Machine-learning estimates, not calculations

| Crystal | Space group | System | Theory | Result |
|---|---|---|---|---|
| zincite (zinc monoxide) | - | pair made of oxygen-site arsenic and a vanadium interstitial | surrogate HSE06 hybrid DFT | pair binding energy ((As_O–vanadium_i)⁰ formed from As_O⁻ + vanadium_i⁺, positive if bound) 1.07 eV |
| α-aluminum(III) oxide | R-3c, #167 | lanthanum–lithium complex (LaAl–LiAl) | ML-predicted HSE06 hybrid DFT | pair binding energy ((La_Al–Li_Al)⁻ formed from La_Al⁰ + Li_Al⁻, positive if bound) 0.94 eV |
| α-quartz SiO2 | P3221 | Ag on Si's site next to interstitial K | estimated HSE06 hybrid DFT | pair binding energy ((Ag_Si–K_i)⁰ formed from Ag_Si⁻ + K_i⁺, positive if bound) 2.26 eV |
| baddeleyite-type hafnium(IV) oxide | - | molybdenum–sodium complex (Mo_Hf–Na_i) | ML-estimated HSE06 hybrid DFT | pair binding energy (Fermi level at the host's own trapped hole's level, positive if bound) -0.29 eV |
| rutile TiO2 | P42/mnm | Cl on O's site next to a vacancy of O | ML-estimated HSE06 hybrid DFT | pair binding energy ((Cl_O–V_O)⁵⁺ formed from Cl_O³⁺ + V_O²⁺, positive if bound) 0.22 eV |
| monoclinic zirconium(IV) oxide | P2_1/c, #14 | germanium–chlorine complex (Ge_Zr–Cl_i) | ML-estimated HSE06 hybrid DFT | pair binding energy ((Ge_Zr–Cl_i)³⁻ formed from Ge_Zr²⁻ + Cl_i⁻, positive if bound) 0.18 eV |
| InGaZnO4 | P2/m | Mn on Ga's site next to Te on O's site, an ordered alloy | ML-HSE06 hybrid DFT | pair binding energy (Fermi level in the middle of the gap, positive if bound) 0.27 eV |
| 4H-SiC | P63mc | F on Si's site next to interstitial K | ML-estimated HSE06 hybrid DFT | pair binding energy (Fermi level in the middle of the gap, positive if bound) 1.06 eV |
| bixbyite In2O3 | Ia-3 | S on O's site next to interstitial Cl | estimated HSE06 hybrid DFT | pair binding energy (neutral pair from neutral constituents, positive if bound) 0.24 eV |
| diamond cubic elemental silicon | Fd-3m, #227 | copper–sodium complex (Cu_i–Na_i) | ML-estimated HSE06 hybrid DFT | pair binding energy ((Cu_i–Na_i)⁰ formed from Cu_i⁰ + Na_i⁺ + e⁻, positive if bound) 0.37 eV |
| beta-gallium sesquioxide | C2/m, #12 | silver–tungsten complex (AgGa–WGa) | ML-estimated HSE06 hybrid DFT | pair binding energy ((Ag_Ga–W_Ga)²⁺ formed from Ag_Ga⁻ + W_Ga³⁺, positive if bound) 1.51 eV |
| cubic diamond (carbon) | - | nickel–carbon complex (Ni_C–C_i) | ML-estimated HSE06 hybrid DFT | pair binding energy ((Ni_C–C_i)⁻ formed from Ni_C⁻ + C_i⁰, positive if bound) 4.02 eV |
| wurtzite AlN | P63mc | Hf on Al's site next to In on Al's site | surrogate HSE06 hybrid DFT | pair binding energy ((Hf_Al–In_Al)⁰ formed from Hf_Al⁰ + In_Al⁰, positive if bound) 0.14 eV |
| zinc-blende gallium(III) antimonide | F-43m, #216 | aluminum–vacancy complex (AlGa–VSb) | ML-estimated HSE06 hybrid DFT | pair binding energy (neutral pair from neutral constituents, positive if bound) 0.27 eV |
| zinc-blende GaAs | F-43m | Mg on Ga's site next to interstitial F | ML-HSE06 hybrid DFT | pair binding energy (neutral pair from neutral constituents, positive if bound) 1.05 eV |
| zinc-blende boron nitride | - | tin–chromium complex (Sn_B–Cr_i) | ML-predicted HSE06 hybrid DFT | pair binding energy (neutral pair from neutral constituents, positive if bound) 2.28 eV |
| wurtzite GaN | P63mc | As on N's site next to interstitial Cr | ML-HSE06 hybrid DFT | pair binding energy ((As_N–Cr_i)⁰ formed from As_N⁰ + Cr_i⁰, positive if bound) 0.4 eV |
| 2H-moly disulfide | - | calcium–gallium complex (CaMo–GaMo) | ML-estimated HSE06 hybrid DFT | pair binding energy (Fermi level in the middle of the gap, positive if bound) 0.22 eV |
| zinc-blende SiGe | F-43m | C on Si's site next to S on Ge's site, an ordered alloy | estimated HSE06 hybrid DFT | pair binding energy ((C_Si–S_Ge)⁰ formed from C_Si⁰ + S_Ge⁰, positive if bound) 0.83 eV |
| hafnium zirconate | Pc, #7 | arsenic–gallium complex (AsHf–GaHf), compositionally ordered alloy | ML-predicted HSE06 hybrid DFT | pair binding energy ((As_Hf–Ga_Hf)⁺ formed from As_Hf⁺ + Ga_Hf⁰, positive if bound) 0.41 eV |
| rock-salt magnesium monoxide | - | tin–sodium complex (Sn_Mg–Na_i) | ML-HSE06 hybrid DFT | pair binding energy ((Sn_Mg–Na_i)⁻ formed from Sn_Mg⁻ + Na_i⁺ + e⁻, positive if bound) 0.92 eV |